Machine-learning estimates, not calculations

According to surrogate HSE06, a complex of Si substituting for Hf and an extra, interstitial Ni atom in polar orthorhombic HfO2 (remark: shallow levels aren't counted) has a +2/+1 ionization level above the VBM of 2.42 eV.
According to estimated HSE06, the As_Zr-C_O pair in monoclinic ZrO2 in P21/c has an association energy for As_Zr(+1) + C_O(-2) → As_Zr–C_O(-1) of 2.46 eV.